A fitted model's guesses for real and hypothetical materials (not first-principles results)

* La$_{2}$AgSn [No. 225]: ML-r²SCAN interband ε2 (1.5 eV) 22.0
* La3Mg2Au4In2 [P-3m1]: ML-r²SCAN interband ε2 (1.5 eV) 21.1
* ZrTi5C6 [C2/m]: ML-r²SCAN interband ε2 (1.5 eV) 19.2
* Sr$_{2}$NiAuAl$_{4}$ [No. 38]: ML-r²SCAN interband ε2 (1.5 eV) 13.7
* Ta8Nb5Al3Au3 [Pmmm]: ML-r²SCAN interband ε2 (1.5 eV) 34.3
* Ca$_{3}$Pd$_{4}$Pb$_{13}$ [No. 223]: ML-r²SCAN interband ε2 (1.5 eV) 34.7
* Th$_{5}$Ag$_{3}$ [No. 140]: ML-r²SCAN interband ε2 (1.5 eV) 36.8
* HfAuTl [No. 186]: ML-r²SCAN interband ε2 (1.5 eV) 23.9